Output of a DFT surrogate (not calculations)

* HgTe₂ [Pa-3, #205]: ML-DFT (r2SCAN) interband ε2 (3 eV) 15
* Mg₄SnSiC₂ [P-6m2, #187]: ML-DFT (r2SCAN) interband ε2 (3 eV) 10
* CuCoScS₄ [Imma, #74]: ML-DFT (r2SCAN) interband ε2 (3 eV) 8
* Mg4Au [I4/m]: ML-DFT (r2SCAN) interband ε2 (3 eV) 4.2
* Pt3InSn5 [C2/c]: ML-DFT (r2SCAN) interband ε2 (3 eV) 14
* AgVN4 [P6/mmm]: ML-DFT (r2SCAN) interband ε2 (3 eV) 6.6
* Fe₅ZnB [P4/mmm, #123]: ML-DFT (r2SCAN) interband ε2 (3 eV) 13
* LaTiBi₂ [I4/mmm, #139]: ML-r²SCAN+rVV10 interband ε2 (3 eV) 15
* ErTaB₂ [Pnma, #62]: ML-DFT (r2SCAN) interband ε2 (3 eV) 12
* ZrSc9In6Cu4Pt2 [Fddd]: ML-DFT (r2SCAN) interband ε2 (3 eV) 12
* Y₂MoC₂ [P4₂/mnm, #136]: ML-DFT (r2SCAN) interband ε2 (3 eV) 11
* Ba₂Ag₃GaGe₄ [P-4m2, #115]: ML-DFT (r2SCAN) interband ε2 (3 eV) 13
* Ta₈Cr₄B [Fd-3m, #227]: ML-DFT (r2SCAN) interband ε2 (3 eV) 21
* CdNb₆P₄ [P-6m2, #187]: ML-DFT (r2SCAN) interband ε2 (3 eV) 16
* ThZn₂ [Fd-3m, #227]: ML-DFT (r2SCAN) interband ε2 (3 eV) 9
* Y₂InPd₂ [Amm2, #38]: ML-DFT (r2SCAN) interband ε2 (3 eV) 11
* Sr₆Au₂Sn [Fmmm, #69]: ML-DFT (r2SCAN) interband ε2 (3 eV) 3.7
* Lu₂TiZn₄InAu₇ [P-31m, #162]: ML-DFT (r2SCAN) interband ε2 (3 eV) 11
* TcCo2Zn [I4/mmm]: ML-DFT (r2SCAN) interband ε2 (3 eV) 22
* Ni4RhPd4 [I4/mmm]: ML-DFT (r2SCAN) interband ε2 (3 eV) 11
* Y₂Zr₃Ni₄₅Ru₁₀ [P4/mmm, #123]: ML-DFT (r2SCAN) interband ε2 (3 eV) 17
* Ba₃Co₂Ga₄ [C2/m, #12]: ML-DFT (r2SCAN) interband ε2 (3 eV) 10
* TaW₄C₅ [P6₃/mmc, #194]: ML-DFT (r2SCAN) interband ε2 (3 eV) 17
* Zr₂AlPS₂ [Pmm2, #25]: ML-DFT (r2SCAN) interband ε2 (3 eV) 12
* Chevrel phase TmMo₆Se₈: ML-DFT (r2SCAN) interband ε2 (3 eV) 15
* Sr₂RhCd [Fm-3m, #225]: ML-DFT (r2SCAN) interband ε2 (3 eV) 6.2
* Cu₆InP [Pmm2, #25]: ML-DFT (r2SCAN) interband ε2 (3 eV) 14
* Zr₄GeSb₇ [Pm, #6]: ML-DFT (r2SCAN) interband ε2 (3 eV) 21
* LaAuSnN [P4/nmm, #129]: ML-DFT (r2SCAN) interband ε2 (3 eV) 11
* Zr₈Sc₉Ti₆Pt₁₂ [R-3, #148]: ML-DFT (r2SCAN) interband ε2 (3 eV) 12
* Pd6Ag3Sn [P4/mmm]: ML-DFT (r2SCAN) interband ε2 (3 eV) 9
* Ca2SmPd3 [P4/mmm]: ML-DFT (r2SCAN) interband ε2 (3 eV) 6.1